| compound | symmetry | theory | modulus of rigidity (G) [GPa] |
|---|---|---|---|
| orthorhombic Y2W3O12 (yttrium tungsten oxide) | Pba2, no. 32 | ML-r2SCAN+U+rVV10 | 26.6 |